| Formula | Method | Remark | Static k value |
|---|---|---|---|
| amorphous P73Sn27 oxide | ML-r²SCAN | a learned potential made the glass | 6.73 |
| amorphous Hf62Y38 oxynitride with 22% N | ML-r²SCAN | a learned potential made the glass | 21.1 |
| amorphous 64ZnO-20GeO₂-16WO₃ (mol%) | ML-r²SCAN | a learned potential made the glass | 12.0 |
| amorphous Si₀.₇₂B₀.₁₉Al₀.₀₉O₀.₈₁₇N₀.₆₉₆ | ML-r²SCAN | a learned potential made the glass | 5.84 |